ML estimates for materials that may not exist (not calculations).

When YbIG (Yb3Fe5O12) is calculated with ML-r²SCAN+U, the formation enthalpy is -2.4 eV per atom.
We ran ML-r2SCAN on CaSc6MnZn4Ni9 (P3m1) and found that its formation enthalpy is -0.4 eV per atom.
We ran ML-r2SCAN on Zr2Pd4In3 (P-3m1) and found that its formation enthalpy is -0.6 eV per atom.
When NaTi2TeSe2 (P63/mmc) is calculated with ML-optB86b-vdW, the formation enthalpy is -1.1 eV per atom.
When Mn4Al7Zn7Ga4 (I4mm) is calculated with ML-r2SCAN, the formation enthalpy is -0.1 eV per atom.
When CaZnTeO (R3m) is calculated with ML-HSE06+D3, the formation enthalpy is -1.7 eV per atom.
We ran ML-r2SCAN on Zr6InFe (P4/mmm) and found that its formation enthalpy is -0.1 eV per atom.
When Zr13Nb6CuNiRu2 (Pm-3) is calculated with ML-r2SCAN, the formation enthalpy is -0.1 eV per atom.
When CsHoS2 (R-3m) is calculated with ML-r²SCAN+rVV10, the formation enthalpy is -2.2 eV per atom.
We ran ML-r2SCAN on Hf4In5Al (P4/m) and found that its formation enthalpy is -0.3 eV per atom.
When Si3Ni2SnPt6 (C2) is calculated with ML-r2SCAN, the formation enthalpy is -0.6 eV per atom.
When Li4Si2SeTe5 (P1) is calculated with ML-r2SCAN, the formation enthalpy is -0.7 eV per atom.